Learned estimates of DFT results for real and hypothetical materials:

ML-r2SCAN run on MgSn6Si2 (P4/mmm) finished: lowest plasmon excitation energy = 13.7 eV
ML-r2SCAN+rVV10 run on Tl2CdSiTe4 (I-42m) finished: valence band DOS mass = 0.84 mₑ
ML-r2SCAN+rVV10 with HSE06 band edges run on tetragonal Tb2O2Te(103)/cubic Si(100) heterojunction (remark: 4f levels left out) finished: band offset CBM(film) − CBM(substrate) = -0.16 eV
ML-r2SCAN+rVV10 run on Ni(111) on PbO(001) (litharge structure) (remark: this method failed a lab check) finished: adhesion work (no more than twice the surface energy of the metal) = 0.98 J/m2
ML-r2SCAN+rVV10 shifted to the HSE06 gap run on Ca3CdSn2Se7 (P3) finished: predicted onset energy in excess of the band gap Eg = 0.246 eV
ML-r2SCAN run on Y2Ag3Pd2 (C2/m) finished: C66 = 38.7 GPa
ML-r2SCAN run on Zr2MgRuGe6 (P-3m1) finished: root-mean-square Fermi velocity = 4.63 ×10⁵ m/s
ML-r2SCAN run on Y2NiCoAl (Imm2) finished: C12 = 65 GPa